These calculated values have been blurred a little, so none is exact

crystal  symmetry  system  method  remark  binding energy (positive if they attract) (S_O(+2) + Sc_Hf(-1) → S_O–Sc_Hf(+1)) [eV]
monoclinic HfO2  P21/c  S on O's site next to Sc on Hf's site  approximate HSE06  a level of S_O–Sc_Hf may be missing  1.24